Estimates, from a fitted model

For each compound: ML-estimated thermal conductivity [W/(m K)]; ML-estimated average atomic volume [Å³]; ML-estimated characteristic Debye temperature [K]; ML-estimated formation enthalpy [eV per atom]
NiSO3: 5.1, 11.12, 490, -1.31
NbCo2SiBiO8: 1.4, 12.24, 402, -2.13
Sm3CoO6: 2.3, 13.60, 394, -3.18
Hg0.93Mg0.07Se: 0.8, 27.9, 145, -0.29
TbScTe3: 1.0, 29.6, 208, -1.51
Ba2O: 5.4, 41.3, 124, -1.90
CdIn0.83Ga1.17S4: 2.1, 23.7, 252, -0.84
Ga2PdO4: 8.0, 10.99, 477, -1.80
BaAg2SiSe4: 0.47, 25.8, 178, -0.90
Nd0.01VFe0.99O4: 5.0, 12.10, 496, -2.09
Tl2SbF5: 0.67, 19.35, 148, -2.08
ZnSiSb2: 13, 27.0, 280, -0.06
Ca3La2As4: 1.6, 26.9, 277, -1.46
RbH2(ClO3)3: 1.2, 14.56, 230, -0.50
BeGeAs2: 37, 19.59, 410, -0.21
Ca0.891Yb0.099O: 6.4, 13.99, 579, -3.34
NaAl2AgSe4: 0.8, 25.0, 204, -1.00
Ho2CO2N2: 5.5, 13.83, 311, -2.38
Yb0.4Y1.6Si2O7 [C2/m, monoclinic]: 4.7, 12.87, 538, -3.58
Y0.98VIn0.02O4 [I41/amd]: 10, 13.33, 470, -3.18
Ho2.94Ba0.06Fe5O12: 4.9, 11.84, 502, -2.59
K2.4Rb0.6SbS4: 0.8, 30.0, 178, -1.05
K2SO2: 1.6, 19.74, 304, -1.80
Gd9P12Au26 [P-6m2, hexagonal]: 12, 19.13, 173, -0.65
Nb4SiSe4: 1.7, 20.0, 292, -0.89
Ga2HfO5: 5.6, 11.59, 479, -2.81
GeMn2: 7.0, 13.61, 360, -0.18
Na3Fe5Se8: 2.2, 22.8, 187, -0.64
YbTiPO6: 3.7, 11.58, 514, -3.25
NaGeSe2: 1.3, 25.5, 201, -0.75
Ba3Al2P4: 1.5, 27.8, 278, -1.16
TaN0.9016C0.0784 [Fm-3m, cubic]: 33, 10.58, 383, -1.09